Surrogate-model predictions for possibly hypothetical materials:

ML-r2SCAN+rVV10 run on K3Ce2ScSe6 (space group C2/m) finished: mh* = 48 m_0
ML-r²SCAN run on AgF₈HgLiRb (space group P1̄) finished: mh* = 13.3 m_0
ML-r²SCAN run on F₂O₅Pa₂Rb₂ (space group I4/mmm) finished: mh* = 1.41 m_0
ML-r²SCAN run on AlCa₂CrO₅ (space group P2₁/c) finished: mh* = 6.9 m_0
ML-r²SCAN run on CsO₆OsW (space group Imma) finished: mh* = 1.88 m_0
ML-r2SCAN+rVV10 run on AgGaLa₂Se₅ (space group Cmc2₁) finished: mh* = 1.02 m_0
ML-r2SCAN+U+rVV10 run on Ge2VF8 (space group P-1) finished: mh* = 3.7 m_0
ML-r2SCAN+U run on Fe₂O₁₇Rb₂SiV₅ (space group C2/c) finished: mh* = 24.4 m_0
ML-r²SCAN run on BaO₈P₂Zr (space group C2/c) finished: mh* = 5.9 m_0
ML-r2SCAN+U run on GaMn₂O₆Sb (space group R3) finished: mh* = 5.2 m_0
ML-r²SCAN run on CdCr₂Se₄ (space group Fd3̄m) finished: mh* = 1.72 m_0
ML-r2SCAN+rVV10 run on In₄MgTe₇ (space group Pc) finished: mh* = 0.85 m_0